Estimated by a model fitted to DFT

Formula	Space group	System	Theory	Result
m-HfO2	-	nearest-neighbour pair of an interstitial Hf atom and a single Na interstitial	ML-estimated HSE06	energy lowering upon pairing, Hf_i(+1) + Na_i(+1) → Hf_i–Na_i(+2) -0.04 eV
wurtzite GaN	P63mc	F_N substitutional defect directly beside Hf substituting for Ga	surrogate HSE06	binding energy with the Fermi level at the conduction band's bottom 0.52 eV
fluorite CaF2	-	S_F-Zn_Ca complex	surrogate HSE06	energy lowering upon pairing, S_F(+1) + Zn_Ca(0) → S_F–Zn_Ca(+1) 1.46 eV
2H-MoS2	P63/mmc	N_S substitution beside substitutional lithium on the molybdenum sublattice	surrogate HSE06	binding energy when E_F lies at mid-gap 0.1 eV